Properties predicted by machine learning for possibly hypothetical materials (not calculations)

NbCuGaIn (Pmmm); ML-DFT (r2SCAN); resistivity times mean free path along best axis: 16.4 ×10⁻¹⁶ Ω m²
Cr2NiLa3 (Cmmm, #65); ML-DFT (r2SCAN); resistivity times mean free path along best axis: 18.8 ×10⁻¹⁶ Ω m²
Ag2GdSb (Pm, #6); ML-DFT (r2SCAN); resistivity times mean free path along best axis: 55.7 ×10⁻¹⁶ Ω m²
Ni2PdPtSi2 (P4mm, #99); ML-DFT (r2SCAN); resistivity times mean free path along best axis: 25.8 ×10⁻¹⁶ Ω m²
Zr4MnC2 (Cmcm, #63); ML-DFT (r2SCAN); resistivity times mean free path along best axis: 17.9 ×10⁻¹⁶ Ω m²
YZrGe (P4/nmm, #129); ML-DFT (r2SCAN); resistivity times mean free path along best axis: 17.2 ×10⁻¹⁶ Ω m²
Ca2Mg3Ag4Sn (P-4m2, #115); ML-DFT (r2SCAN); resistivity times mean free path along best axis: 13.4 ×10⁻¹⁶ Ω m²
V2Co7Mo8Pt4 (C2/m, #12); ML-DFT (r2SCAN); resistivity times mean free path along best axis: 13.3 ×10⁻¹⁶ Ω m²
Ta2Pt (P4/nmm, #129); ML-DFT (r2SCAN); resistivity times mean free path along best axis: 8.5 ×10⁻¹⁶ Ω m²
Nb3Ni2GePt6 (P4/mmm, #123); ML-DFT (r2SCAN); resistivity times mean free path along best axis: 12.5 ×10⁻¹⁶ Ω m²
Cd2OsO4 (P-62m); ML-DFT (r2SCAN); resistivity times mean free path along best axis: 68.4 ×10⁻¹⁶ Ω m²
HfTi2Zn3 (P4/mmm, #123); ML-DFT (r2SCAN); resistivity times mean free path along best axis: 38.8 ×10⁻¹⁶ Ω m²
TaTi4N6 (Cmcm); ML-DFT (r2SCAN); resistivity times mean free path along best axis: 11.1 ×10⁻¹⁶ Ω m²
ZrCuSi (Fddd, #70); ML-DFT (r2SCAN); resistivity times mean free path along best axis: 14.3 ×10⁻¹⁶ Ω m²
Ga2MgAu3 (P4mm); ML-DFT (r2SCAN); resistivity times mean free path along best axis: 10.3 ×10⁻¹⁶ Ω m²
LaIrSiN (P4/nmm, #129); ML-DFT (r2SCAN); resistivity times mean free path along best axis: 20.0 ×10⁻¹⁶ Ω m²